Rough figures, taken from calculations and perturbed at random.

Note on aluminum-site germanium next to aluminum-site titanium (Ge_Al–Ti_Al) in alpha-Al2O3: ε(+2/+1) − Ev with approximate hybrid DFT (HSE06) is about 3.12 eV.
Result for the S-doped Ir Σ3(111) GB (substitution at the open site, 3-fold cell), approximate LDA (Quantum ESPRESSO, on a learned potential's structure, mesh ang: 32) level, segregation energy per defect: about -0.39 eV.
When thallium occupying Ge or Si lattice sites at the interface of Si0.5Ge0.5 on (110)-oriented silicon (1.19 x 10^14 cm^-2) (remark: the alloy is an ordered stand-in) is treated with approximate hybrid DFT (HSE06), the energy to move the dopant from the silicon interior to the Si0.5Ge0.5 interior is about -0.31 eV.
Within approximate hybrid DFT (HSE06), the migration barrier in all three dimensions for phosphorus interstitial migration in cuprite Cu2O (singly positive) (remark: At the highest saddle the closed shell isn't the lowest electronic state) comes to about 1.4 eV.
The approximate DFT (r2SCAN) data give the migration barrier in all three dimensions for copper interstitial migration in 3C-SiC (singly positive) as 1.66 eV.
Checked the approximate hybrid DFT (HSE06) association energy (positive = bound) for neutral defects for interstitial carbon next to hydrogen in an interstitial position (C_i–H_i) in cubic diamond (C) and got 4.2 eV.
Density functional theory with approximate PBE0 puts the metastable ε(+2/+1) − Ev for oxygen-site carbon next to hafnium-site tantalum (C_O–Ta_Hf) in monoclinic HfO2 at 3.12 eV.
Within approximate hybrid DFT (HSE06), the Ec − ε(-1/-2) for B vacancy in h-BN (P63/mmc) (remark: v_B can rearrange into a lower defect) comes to about 1.93 eV.
What does approximate DFT (r2SCAN) give for the W_sep (unrelaxed) of PbSc on amorphous HfSiO4 (remark: a learned potential made the glass)? about 1.8 J m⁻².
Applied to silicon-site aluminum next to hydrogen in an interstitial position (Al_Si–H_i) in α-quartz SiO2, approximate hybrid DFT (HSE06) gives the metastable ε(0/-1) − Ev as 7.28 eV.
